# Estimates from a network trained on simulations for possibly hypothetical materials

With ML-r2SCAN, we obtain for PrZr2ZnSb2 (#65) a ρ(300 K) of 44.9 μΩ·cm.
Calculations on Hf4ZnB6 (Cmmm) with ML-r2SCAN yield a ρ(300 K) of 18.2 μΩ·cm.